Estimated by a model fitted to DFT

estimated r2SCAN+rVV10 gives Ti (0001) covered by LaCu2 (10-11) a W_sep of 2.93 J/m².

estimated r2SCAN+rVV10 predicts that Na2Se (111) covered by LuPd (111) (remark: this method failed a lab check: work of separation) has a W_sep of 1.14 J/m².

estimated r2SCAN+rVV10 predicts that ScPt (110) covered by TbZn (100) has a W_sep of 2.65 J/m².

estimated r2SCAN+rVV10 gives MnAl (201) covered by TmMg (100) a W_sep of 2.72 J/m².

estimated r2SCAN+rVV10 predicts that Ti2GaC (0001) covered by W2C (010) has a W_sep of 5.13 J/m².

estimated r2SCAN+rVV10 predicts that Li3PO4 (101) covered by NdSe (100) (remark: this method failed a lab check: work of separation) has a W_sep of 0.84 J/m².

estimated r2SCAN+rVV10 gives AlAs (110) covered by PaIr3 (111) (remark: this method failed a lab check: work of separation) a W_sep of 2.52 J/m².

estimated r2SCAN+rVV10 predicts that NdSF (001) covered by KN3 (112) has a W_sep of 0.41 J/m².

estimated r2SCAN+rVV10 predicts that P-3m1 Ni2In3(0001) on Pm-3m TiTc(100) has a W_sep of 3.2 J/m².

estimated r2SCAN+rVV10 gives Pnma Pt2Ge3(100) on P63/mmc MnAs(10-10) a W_sep of 1.82 J/m².

estimated r2SCAN+rVV10 predicts that Nb3Au (100) covered by HfTe3 (001) has a W_sep of 2.01 J/m².

estimated r2SCAN+rVV10 predicts that Hf5Ge3 (10-10) covered by SrTl (110) has a W_sep of 2.3 J/m².